ruthenium iridium silicide (RuIrSi) (F-43m, #216)
functional: ML-r²SCAN
volume-normalised absorption cross-section of a small spherical particle in water over 400–700 nm: 21.6 μm²/μm³

Sc16In2PS10 (Pm)
functional: ML-r²SCAN
volume-normalised absorption cross-section of a small spherical particle in water over 400–700 nm: 25.8 μm²/μm³

actinium copper palladium selenide (AcCuPd5Se8) (P-6, #174)
functional: ML-r²SCAN
volume-normalised absorption cross-section of a small spherical particle in water over 400–700 nm: 16.3 μm²/μm³

intermetallic Mn5Rh (Amm2, #38)
functional: ML-r²SCAN
volume-normalised absorption cross-section of a small spherical particle in water over 400–700 nm: 12.3 μm²/μm³

NV2 (I4/mmm, #139)
functional: ML-r²SCAN
volume-normalised absorption cross-section of a small spherical particle in water over 400–700 nm: 12.0 μm²/μm³

Au21Ir5Sn28ZnSc14 (P-62m, #189)
functional: ML-r²SCAN
volume-normalised absorption cross-section of a small spherical particle in water over 400–700 nm: 12.6 μm²/μm³

intermetallic Sr3MnZn7Rh3 (P-6m2, #187)
functional: ML-r²SCAN
volume-normalised absorption cross-section of a small spherical particle in water over 400–700 nm: 21.3 μm²/μm³

lanthanum magnesium antimonide (La2MgSb9) (P4/mmm, #123)
functional: ML-r²SCAN
volume-normalised absorption cross-section of a small spherical particle in water over 400–700 nm: 12.7 μm²/μm³